Machine-learning estimates, not calculations

compound & space group & case & method & migration barrier [eV] \\
\hline
SiGe & F-43m & P migration by the interstitial mechanism, ordered zinc-blende, charge 0 & estimated HSE06 & 0.58 \\
SiC & P63mc & Sn migration by the vacancy mechanism, 4H, on C's site, paired with a vacancy of C, charge 0 & surrogate HSE06 & 4.86 \\
CdTe & F-43m & C migration by the vacancy mechanism, zinc-blende, on Te's site, paired with a vacancy of Te, charge 0 & estimated HSE06 & 1.66 \\
diamond-cubic C & Fd$\bar{3}$m & Hf$_{\mathrm{i}}$ diffusion, +2 charge state & ML-predicted HSE06 & 2.45 \\
Si & Fd-3m & F migration by the vacancy mechanism, diamond-cubic, on Si's site, paired with a vacancy of Si, charge 0 & ML-HSE06 & 2.43 \\
β-Ga$_{2}$O$_{3}$ & C2/m & N$_{\mathrm{i}}$ diffusion, -1 charge state & ML-r2SCAN & 1.26 \\
wurtzite BeO & P6$_{3}$mc & S$_{\mathrm{i}}$ diffusion, neutral & ML-r2SCAN & 1.48 \\
rock salt MgO & Fm$\bar{3}$m & V$_{\mathrm{Mg}}$-mediated Sn$_{\mathrm{Mg}}$ diffusion, -2 charge state & ML-estimated r2SCAN & 2.42 \\
wurtzite ZnO & P6$_{3}$mc & As$_{\mathrm{i}}$ diffusion, +1 charge state & ML-estimated HSE06 & 0.89 \\
θ-Al$_{2}$O$_{3}$ & C2/m & V$_{\mathrm{Al}}$-mediated Mn$_{\mathrm{Al}}$ diffusion, -2 charge state & estimated HSE06 & 2.85 \\
zinc blende GaSb & F$\bar{4}$3m & Hf$_{\mathrm{i}}$ diffusion, +2 charge state & surrogate r2SCAN & 1.45 \\
rock salt TiN & Fm$\bar{3}$m & V$_{\mathrm{N}}$-mediated Nb$_{\mathrm{N}}$ diffusion & ML-estimated r2SCAN & 3.85 \\
cuprite Cu$_{2}$O & Pn$\bar{3}$m & Hf$_{\mathrm{i}}$ diffusion, neutral & ML-predicted r2SCAN & 0.88 \\
zinc blende BN & F$\bar{4}$3m & Ge$_{\mathrm{i}}$ diffusion, +2 charge state & ML-predicted r2SCAN & 2.8 \\
WC-type TaN & P$\bar{6}$m2 & V$_{\mathrm{N}}$-mediated B$_{\mathrm{N}}$ diffusion & surrogate r2SCAN & 4.26 \\
bixbyite Y$_{2}$O$_{3}$ & Ia$\bar{3}$ & B$_{\mathrm{i}}$ diffusion, +3 charge state & ML-r2SCAN & 2.04 \\